| compound | space group | case | theory | remark | result |
|---|---|---|---|---|---|
| BaMn3S4 | P63mc | - | ML-DFT (r2SCAN) | - | average LTC at 300 K excluding isotope scattering, from r2SCAN Boltzmann transport calculations 1.74 W/mK |
| magnesium cyanamide | I-42d | point defect Al_Mg | ML-r2SCAN with HSE06 band edges | further charges may be stable | donor level (+1/0) above Ev 3.94 eV |
| (010)-oriented vanadium monotelluride surface | P63/mmc | - | ML-DFT (r2SCAN) | - | specific surface energy 0.88 J/m^2 |
| In0.4375Al0.5625As/GaP heterojunction on GaP0.875Sb0.125(001) | - | - | ML-HSE06 + SOC | this method failed a lab check | ΔEv (In0.4375Al0.5625As relative to GaP) 0.40 eV |
| amorphous Si61Mg28La11 oxide | - | - | ML-r2SCAN with HSE06's shift | a learned potential made the glass; this method failed a lab check | estimated Tauc gap 6.66 eV |
| LaFeCu2O2Se2 | P4mm | - | ML-hybrid DFT (HSE06) | - | optical permittivity ε_opt 8.1 |
| (11-20)-oriented lithium thioindate surface | R-3m | from the bulk band edges | ML-DFT (r2SCAN) | - | VBM depth below vacuum 6.24 eV |
| Fm-3m CaF2(110) on Fm-3m Cs2ZrCl6(111) | - | - | ML-r2SCAN+rVV10 with HSE06 band edges | - | ΔEv (CaF2 relative to Cs2ZrCl6) -1.08 eV |
| Ge11Sb18Te71 glass | - | - | ML-DFT (r2SCAN) | a learned potential made the glass | total dielectric constant (electronic + ionic) 39.0 |
| KTaO3/SrSnO3 heterojunction on CaHfO3(001) | - | - | an ML model of a dielectric-dependent hybrid + SOC | this method failed a lab check | ΔEv (KTaO3 relative to SrSnO3) 0.52 eV |
| Nb3GaAl8 | Immm | - | ML-DFT (r2SCAN) | - | bulk modulus K 138 GPa |
| SrSn0.75Ti0.25O3/AgTaO3 heterojunction on PbTiO3(001) | - | - | an ML model of a dielectric-dependent hybrid + SOC | this method failed a lab check | ΔEv (SrSn0.75Ti0.25O3 relative to AgTaO3) -1.00 eV |